- amorphous Zr-In-Al-O (cation ratio Zr:In:Al = 56:25:19): ML-r²SCAN with HSE06's shift (remark: a learned potential made the glass; this method failed a lab check) predicted Tauc bandgap E_g 4.67 eV